Properties predicted by machine learning.

ML-r²SCAN+rVV10 with HSE06 band edges gives cubic La₂Hf₂O₇(110)/trigonal BaZnO₂(011̄2) an E_c(La₂Hf₂O₇) - E_c(BaZnO₂) of 1.37 eV.
ML-HSE06 hybrid DFT gives BaSrIBrF₂ (space group P4̄, No. 81) a predicted spin-orbit-corrected direct band-gap energy of 5.20 eV.